Machine-learning estimates for materials that may not exist.

## MgSiSr (Pnma), (101) facet, from the bulk band edges
ML-HSE06 results
ionization energy: 2.52 eV

## B2O6RhY (C2/c), (10-1) facet, from the bulk band edges
ML-r2SCAN results
ionization energy: 6.02 eV